1. tetragonal WB(001)/tetragonal HfO<sub>2</sub>(100) interface: ML-r2SCAN+rVV10 with HSE06 band edges (remark: this method failed a lab check) electron barrier 2.55 eV
2. Pm-3m TiIr3(100) on F-43m CdSe(100): ML-r2SCAN+rVV10 with HSE06 band edges (remark: this method failed a lab check) electron barrier 0.56 eV
3. Sr<sub>2</sub>CrBiO<sub>6</sub> in C2/m, No. 12, (1 1 2) surface, from the bulk band edges: ML-r2SCAN+U ionization potential 5.31 eV
4. NaFe<sub>4</sub>Pt<sub>2</sub> in P-62m, No. 189: ML-r²SCAN shear modulus 37.8 GPa
5. Li<sub>5</sub>GeP<sub>3</sub> in Cc, No. 9, P antisite on the Li site (P<sub>Li</sub>): ML-HSE06 (remark: further charges may be stable) transition level above valence band (+1/0) 0.84 eV
6. Mn<sub>4</sub>RuIr<sub>2</sub>Ag in I-4m2, No. 119, (1 1 6) surface: ML-r²SCAN surface energy 1.95 J/m²
7. Ni<sub>2</sub>Ga<sub>3</sub>CrO<sub>8</sub> in R-3m, No. 166: ML-r2SCAN+U shear modulus 87 GPa
8. Fm-3m Rh(110) on I4mm BaSrTi2O6(100) [perovskite (110)]: ML-r2SCAN+rVV10 (remark: this method failed a lab check) work of separation 1.76 J/m²